Estimates for ideal, clean interfaces

{"formula": "P63/mmc Zr2InN(0001) on Cmcm FeAl6(100)", "xc": "ML-r2SCAN+rVV10", "ideal work of separation (W_sep) [J m⁻²]": 3.34}
{"formula": "Fm-3m TaN(100) on P63/mmc Tm(10-11)", "xc": "ML-r2SCAN+rVV10", "ideal work of separation (W_sep) [J m⁻²]": 3.04}